Surrogate-model predictions

With ML-HSE06, we obtain for the La-on-Zn substitution paired with the Sc_Zn substitutional defect at nearest-neighbour distance in zinc-blende ZnSe in F-43m a defect-pair binding energy for La_Zn(+1) + Sc_Zn(+1) → La_Zn–Sc_Zn(+2) of -0.24 eV.

With ML-estimated HSE06, we obtain for the first-neighbour pair formed by Be on the Ga sublattice and B substituting for Ga in β-Ga2O3 in C2/m an energy gain upon B_Ga(+1) + Be_Ga(+1) → B_Ga–Be_Ga(+2) of 0.25 eV.

Calculations on an extra F atom between lattice sites directly beside the N_C substitutional defect in C in Fd-3m with surrogate HSE06 yield an energy lowering upon pairing, N_C(0) + F_i(-1) → N_C–F_i(-1) of 1.06 eV.

With ML-predicted HSE06, we obtain for a Ti substitutional on Si complexed with a vanadium substitutional on Si in 4H-carborundum a binding energy (positive if they attract) (Ti_Si(0) + vanadium_Si(0) → Ti_Si–vanadium_Si(0)) of 0.21 eV.